Crystal & Symmetry & Method & Best-axis ρλ [×10⁻¹⁶ Ω m²] \\
\hline
Ba₂Au₄Zn₃Sn & P4̄m2 & ML-r2SCAN & 17 \\
Cu₃AsTe & P2₁/m & ML-r2SCAN & 11 \\
Au2AgGa2 & C2/m & ML-r2SCAN & 11 \\
Ba3Zn3GaO & R-3 & ML-r2SCAN & 30 \\
Sc3Mg4Al & Pmmm & ML-r2SCAN & 15 \\
BiSn₃ & R3̄m & ML-r2SCAN+rVV10 & 9 \\
HfSn₂Pt₄Si₄ & Immm & ML-r2SCAN & 17 \\
YMg₄Os₂ & P4₂/mnm & ML-r2SCAN & 17 \\